{"formula": "IrSi contact on AlAs(110)", "xc": "ML-r²SCAN with HSE06 band edges", "remark": "this method failed a lab check", "Schottky barrier to the valence band [eV]": 1.09}
{"formula": "monoclinic FeScTaO5", "sg": "#4", "xc": "ML-r²SCAN+U", "m_e*[001] [m0]": 3.6}